Neither calculated nor measured, every value below is a machine-learned model's estimate of what the named method would find. Some random noise has been added.

Evaluating the neutral-interstitial binding energy for the Te4V complex in silicon with one Cu atom in an interstitial position attached with estimated HSE06 gives 0.7 eV.
Our estimated HSE06 estimate of the pair binding energy for the S-on-Ge substitution directly beside the P_Si substitutional defect in SiGe, ordered as zinc blende (the real alloy is random) (remark: all defects neutral) is about 1.3 eV.
For a system consisting of a single Ta interstitial bound to a vacant site bordered by one Ge in substitutional positions in Si, the estimated HSE06 interstitial detachment energy (cost of moving the added interstitial far from the cluster, all species neutral) is 3.39 eV.
Within estimated HSE06, the neutral binding energy (referenced to the two isolated neutral defects, positive if pairing is favoured) for SiGe containing a single S interstitial and Bi occupying one Ge site as nearest neighbours comes to 0.68 eV.
With estimated HSE06, the interstitial binding energy (relative to the existing neutral cluster and a distant neutral interstitial, positive if bound) for germanium containing B at an interstitial site attached to the PV complex is about 5.17 eV.
For the complex formed when one Au atom in an interstitial position joins the Al4V cluster in germanium, the interstitial trapping energy (energy before capture minus energy after, neutral charge states throughout) at the estimated HSE06 level of theory is 4.1 eV.
The estimated HSE06 prediction for the incremental binding energy (separate cluster and interstitial minus the combined complex, all neutral) of a cluster of one In substituted next to a vacancy in germanium after capturing Fe at an interstitial site is 2.42 eV.
Modelling a complex of a single vanadium atom replacing Ge and an extra H atom between lattice sites at nearest-neighbour separation in SiGe with estimated HSE06, one finds that the neutral-pair binding energy (positive when the pair is more stable than its separate neutral parts) is 1.66 eV.
Modelling Al substituting for Ge in the first coordination shell of Ba on the Ge sublattice in Ge (Fd-3m) (remark: all defects neutral) with estimated HSE06, one finds that the pairwise binding energy is 0.81 eV.
At the estimated HSE06 level, the pair binding energy (energy of the isolated neutral defects minus that of the neutral pair) for the nearest-neighbour pair of an extra Li atom between lattice sites and Ni at an interstitial site in SiGe is 1.24 eV.
For a single Cr atom replacing Ge with a single Na atom replacing Si as its nearest neighbour in SiGe, ordered as zinc blende (the real alloy is random), we find the estimated HSE06 pair binding energy (energy of the isolated neutral defects minus that of the neutral pair) to be 2.0 eV.
The estimated HSE06 neutral-state binding energy for one Hf atom in an interstitial position with substitutional Ga on the Ge site as its nearest neighbour in SiGe, ordered as zinc blende (the real alloy is random) is 1.72 eV.
Q: What is the estimated HSE06 incremental binding energy (separate cluster and interstitial minus the combined complex, all neutral) for a vacancy decorated with two In on adjacent substitutional sites in Si after capturing the Hf_i defect? A: about 2.4 eV.
The value we adopt for the estimated HSE06 neutral-pair binding energy of Si containing a single Al interstitial and Y on the Si sublattice as nearest neighbours is 2.53 eV.
At the estimated HSE06 level, the interstitial trapping energy for the defect in silicon made by adding the Mo_i defect to the vacancy-centred P3V cluster (remark: all defects neutral) is about 2.3 eV.
In the case of the defect in silicon made by adding an extra C atom between lattice sites to a vacant site bordered by three Bi in substitutional positions, the incremental binding energy (separate cluster and interstitial minus the combined complex, all neutral) from estimated HSE06 is 1.5 eV.
Within estimated HSE06, the defect-pair binding energy for substitutional N on the Si site and a single F atom replacing Si in adjacent positions in the SiGe, ordered as zinc blende (the real alloy is random) lattice (remark: all defects neutral) comes to 1.0 eV.
